1. amorphous (Bi<sub>0.87</sub>La<sub>0.13</sub>)<sub>2</sub>O<sub>3</sub>: ML-r²SCAN+rVV10 (remark: a learned potential made the glass) per-atom formation energy -1.6 eV per atom